Estimates, from a fitted model

Table. ML-estimated band gap E_g [eV].
Bi1.45Sb0.55Te2O: 0.39
rhombohedral AgPr(CrSe₃)₂ (R-3, no. 148): 0.61
HfHgO₃: 3.28
SrCoSO: 1.38
Ba₃Co₂O₅Br₂: 2.04
Pt3SO6: 2.16
CaCu₃Ge₃.₈Si₀.₂O₁₂: 2.55
Ba₀.₇₁Pb₀.₂₉S: 2.18
monoclinic Ba₂RbCu₃O₅ (C2/m, no. 12): 1.21
Zr₀.₉₈Ca₀.₀₂O₂: 5.49
cubic KSe₀.₂F₀.₈ (Fm-3m, no. 225): 3.89
Cs₂PbI₅.₂Cl₀.₈: 1.66
tetragonal Sr₂MnSi₂S₆O (P-42₁m, no. 113): 3.68
ZrCsI₅: 2.22
Ag3SBr0.6I0.4: 1.03
monoclinic YNbPb₂O₆ (C2/m, no. 12): 3.08
cubic HfLiS₄Zn₃ (P-43m, no. 215): 2.99
MnOsO₄: 0.86
GeTeS: 1.58
Ca₂NbC₄N₅: 3.54
SrLiScTe3: 1.59
Co₄Bi₂O₉: 1.08
CuLaSeTe: 1.09
Na₃AlAs₂: 1.36
K₂Zn(TeS₃)₂: 2.18
Li7Co2O6: 1.92
monoclinic Cu₁.₉₃Li₀.₀₇SnS₃ (Cc, no. 9): 1.04
Sr₃Nd₂As₄S₁₆: 2.37
Be₀.₇₉Al₀.₂₁Sb₀.₁Te₀.₉: 2.33
NaSbMoS₅: 1.78
Ag₃P₀.₁Tl₀.₉S₃: 1.57
S₄Br₂O₁₅: 3.66